ML-r2SCAN meta-GGA gives MnFe15P64 [C2] (at 300 K) a tunnelling percent of conductivity of 3.5.